Estimates, from a fitted model

As for Tc₃C, its ML-estimated bulk modulus B is 300 gigapascals.

As for Sm(SbN2)3, its ML-estimated energy gap is 1.71 electron volts.

As for Cr₁.₁₅Ga₀.₈₅O₃, its ML-estimated highest phonon frequency is 711 cm⁻¹.

As for Zn₃YP₃, its ML-estimated energy gap is 1.15 electron volts.

As for Al₄Ca₅ (#62), its ML-estimated enthalpy of formation is -0.27 eV/atom.

As for MoCs₃N₃, its ML-estimated enthalpy of formation is -0.51 eV/atom.

As for OsTbB₄ (#65), its ML-estimated θ_D is 706 kelvins.

As for Zn0.78Hg0.22Te, its ML-estimated energy gap is 0.80 electron volts.

As for Hf₂Lu₂O₇, its ML-estimated enthalpy of formation is -3.77 eV/atom.

As for EuB₂, its ML-estimated bulk modulus B is 106 gigapascals.

As for Rb2Cd3I8, its ML-estimated energy gap is 3.44 electron volts.

As for SmAlCu (P63mc), its ML-estimated lattice constant c is 0.4884 nm.